Approximate values: calculated results with some random noise added.

With exchange and correlation described by approximate r2SCAN with HSE06 band edges, the hole Schottky barrier for a ZrNi2Si2/diamond (110) Schottky junction (remark: this method failed its lab check) is about 1.63 eV.
According to approximate r2SCAN+rVV10 with HSE06 band edges, the hole Schottky barrier for monolayer MoSe2 on TaSe2 (remark: this method failed a lab check: a barrier's change between two contacts, against spectra) equals about 0.2 eV.
If you need the hole Schottky barrier for a Zr3Ir/GaN (0001) Schottky junction (remark: this method failed its lab check), approximate r2SCAN with HSE06 band edges gives about 1.68 eV.
This section concerns P21/c MoO2(10-1) on P-4m2 AlInP2(100) [zincblende (110)] (remark: this method failed a lab check: a barrier's change between two metals on one substrate), whose hole Schottky barrier in approximate r2SCAN+rVV10 with HSE06 band edges is about 0.43 eV.
As for crystalline RuV on amorphous ZrO2 with 4.5 O/nm² between them (remark: a learned potential made the glass; doubtful), the hole Schottky barrier with approximate r2SCAN with HSE06 band edges comes out at 3.56 eV.
